Surrogate-model predictions

When a single F interstitial and N at a site normally held by O on neighbouring sites in polar orthorhombic HfO2 is calculated with ML-predicted HSE06 (remark: shallow levels aren't counted), the E(+4/+3) − E_VBM is 1.19 eV.